Estimates, from a fitted model

compound | ML-estimated forbidden gap [electronvolts]
As4 Cu2 Ta1 Tl2, 0.89
Te₀.₅W₀.₅O₃, 3.06
Pr3WO6Br2.25Cl0.75, 3.31
Y₀.₆Nd₁.₄Na₀.₃O₂.₉₂, 5.08
Cd1 O6 S1 Sr2, 4.84
Ga2 Mg3 Se17 Zn11, 2.67
KCd0.85Zn0.15As, 0.63
K3Lu3B4O12, 5.78
N₀.₇Bi₀.₃, 1.34
O₀.₉S₀.₁, 4.07
Ba1 Nb2 O8 S1 Sr3, 2.94
Ge2 Te3, 1.02
KEuSiSe4, 1.45
Hf0.38CsW1.62O6, 3.50
Al2 Se3 Te1 Zn1, 3.01
K2 O3 Pt1, 1.39
Mg0.78Zn0.22O, 5.86
Si0.2As1.8Rh, 0.85
Ce2 Cl18 Li8 O53, 3.97
Al1 K1 O6 W2, 1.31
P2/m Ba4Mn3GaO12, 1.83
Ag1 Bi3 K2 Se6, 0.74
Nd4 O7 Se5, 2.39
Lu₀.₀₅Gd₀.₉₅VO₄, 3.78
Cs2 Gd1 I6 Li1, 3.54
Cs₂AgBiBr₁.₉₅I₄.₀₅, 2.02
Al₀.₉₇Ga₀.₀₃Sb₂Te₂BrCl₄, 1.77
Bi2 Ga2 Pb1 S7, 1.70
Ca₀.₉Mn₀.₁Se, 3.24
Al2 Ba1 Mg1 P4 Sr1, 1.71
RbCdC₀.₉₈I₀.₀₂O₃F, 5.05
Ag2 Cs2 Ge1 Se4, 2.25